Provenance: each value below was estimated by a machine-learned model emulating the named method, and none was calculated or measured. Some random noise has been added.

For Bi on Si's site next to S on C's site in 3C-SiC (F-43m), the complex binding energy (neutral pair from neutral constituents, positive if bound) at the ML-HSE06 hybrid DFT level of theory is 0.4 eV.
The value we adopt for the ML-r2SCAN meta-GGA segregation energy (minimum dopant energy over interface sites minus its energy within the semiconductor) of Os on Si(111) with a substitutional Te atom at the interface (remark: an idealized interface) is -1.0 eV.
Within the ML-r2SCAN meta-GGA approximation, the interface segregation energy for the Nb (bcc)/Si(110) heterointerface hosting Cl at an interstitial site (remark: an idealized interface) takes the value about -3.2 eV.
Density functional theory with ML-r2SCAN meta-GGA puts the work of separation for Ta(110) bonded to TiN(001) with a sheet density of 5.6e14 O atoms per cm² in between (remark: not checked against measurements) at about 1.0 J m⁻².
For a system consisting of Se on a host lattice site at the Si(110) face beneath a layer of TiB (relaxed from COD 9008946) (remark: an idealized interface), the ML-r2SCAN meta-GGA best-site segregation energy is -2.3 eV.
The ML-HSE06 hybrid DFT number for the binding energy (isolated defects minus complex) for neutral pair from neutral constituents of a Zr–Hf defect pair (Zr_Ga–Hf_i) in alpha-gallium nitride is 0.0 eV.
For a system consisting of yttrium substituting for cerium neighboring copper substituting for cerium in ceria (CeO2) (No. 225), the ML-HSE06 hybrid DFT binding energy (positive if they attract) (between neutral defects) is 0.0 eV.
With ML-HSE06 hybrid DFT, the pairing energy (isolated neutral defects minus neutral pair, positive if bound) for the 1NN complex of the Ti adatom with an added Ni atom on top of the layer in single-layer MoSe2 is 1.5 eV.
According to ML-HSE06 hybrid DFT, the pair binding energy (neutral defects, > 0 is attractive) for Moᵢ–Se_As in B3 aluminium arsenide equals 0.3 eV.
For the total binding energy (neutral cluster relative to all its separate neutral parts, positive if bound) of a dopant-vacancy complex of composition BeSn2V in diamond cubic Si, ML-HSE06 hybrid DFT yields 3.16 eV.
Going by ML-HSE06 hybrid DFT, the neutral binding energy (referenced to the two isolated neutral defects, positive if pairing is favoured) for substitutional Na on the W site paired with a single P atom replacing W at nearest-neighbour distance in single-layer WSe2 should be about 1.3 eV.
With ML-r2SCAN meta-GGA, the relaxed adhesion energy (work per area to split the interface, minimized over which surface keeps the impurity) for Ta-terminated TaB2(0001) covered first with 12.1 N atoms per square nanometre and then with Pb(001) (remark: not checked against measurements) is 0.4 J m⁻².
